Estimates from a network trained on simulations for real and hypothetical materials:

Compound; Method; Remark; Electron barrier [eV]
hexagonal NiAs(10-11) contact on rhombohedral KNdS2(10-14); ML-r²SCAN+rVV10 with HSE06 band edges; "this method failed a lab check; 4f levels left out"; 1.1
Mn5Si3-type Y5Si3(0001) contact on wurtz-stannite Cu2MgSiS4(010); ML-r²SCAN+rVV10 with HSE06 band edges; this method failed a lab check; 1.2
Fm-3m Ag(100) on Pna21 MgSiN2(120); ML-r²SCAN+rVV10 with HSE06 band edges; this method failed a lab check; 3.3
tetragonal TiAl3(001) contact on monoclinic As2Te3(001); ML-r²SCAN+rVV10 with HSE06 band edges; this method failed a lab check; 0.1
cubic LaH2(110) contact on orthorhombic SrZnO2(001); ML-r²SCAN+rVV10 with HSE06 band edges; this method failed a lab check; 0.2
cubic Ni3Ge(111) contact on tetragonal BaCu2O2(100); ML-r²SCAN+rVV10 with HSE06 band edges; this method failed a lab check; 1.2
body-centered tetragonal In(001) contact on cubic BAs(100), coincidence cell 2; ML-r²SCAN+rVV10 with HSE06 band edges; this method failed a lab check; 1.5
hexagonal PtSn(10-11) contact on cubic CdSe(100); ML-r²SCAN+rVV10 with HSE06 band edges; this method failed a lab check; 0.2
cubic PrB6(111) contact on tetragonal SnO2(100); ML-r²SCAN+rVV10 with HSE06 band edges; "this method failed a lab check; 4f levels left out"; -0.4
hexagonal Hf(0001) contact on cubic Na2S(111); ML-r²SCAN+rVV10 with HSE06 band edges; this method failed a lab check; 0.3
hexagonal Ta2GaC(0001) contact on zircon-type HfSiO4(100); ML-r²SCAN+rVV10 with HSE06 band edges; this method failed a lab check; 2.3
tetragonal NbP(001) contact on hexagonal Si3N4(10-10); ML-r²SCAN+rVV10 with HSE06 band edges; this method failed a lab check; 3.4
orthorhombic Ti9Se2(010) contact on tetragonal KN3(112); ML-r²SCAN+rVV10 with HSE06 band edges; this method failed a lab check; 1.8
orthorhombic ZrGe2(010) contact on trigonal La2O3(01-11); ML-r²SCAN+rVV10 with HSE06 band edges; this method failed a lab check; 1.4
Mn5Si3-type Y5Si3(10-10) contact on cubic CdSe(110); ML-r²SCAN+rVV10 with HSE06 band edges; this method failed a lab check; -0.2
hexagonal Nb4AlC3(0001) contact on TiO2(100) [P42/mnm]; ML-r²SCAN+rVV10 with HSE06 band edges; this method failed a lab check; 0.5
rock-salt TbAs(100) contact on rhombohedral KBrO3(11-20); ML-r²SCAN+rVV10 with HSE06 band edges; "this method failed a lab check; 4f levels left out"; 0.8
Cmcm Y3Ge4(001) on Pm-3m KZnF3(100), fit 2; ML-r²SCAN+rVV10 with HSE06 band edges; this method failed a lab check; 1.1
hcp Lu(0001) contact on cubic CuI(110); ML-r²SCAN+rVV10 with HSE06 band edges; this method failed a lab check; 1.1
Fm-3m TiC(100) on Fm-3m BaO(100); ML-r²SCAN+rVV10 with HSE06 band edges; this method failed a lab check; 0.8
tetragonal CuAu(101) contact on Mg2SnO4(010) [Imma] [spinel (110)]; ML-r²SCAN+rVV10 with HSE06 band edges; this method failed a lab check; 1.5
cubic YIr2(100) contact on M'-GdTaO4(11-1); ML-r²SCAN+rVV10 with HSE06 band edges; "this method failed a lab check; 4f levels left out"; 1.5
monoclinic Pd5B2(100) contact on α-SrUO4(11-20); ML-r²SCAN+rVV10 with HSE06 band edges; this method failed a lab check; 0.7
I4/mcm CuAl2(211) on Fd-3m C(111), fit 4; ML-r²SCAN+rVV10 with HSE06 band edges; this method failed a lab check; 4.3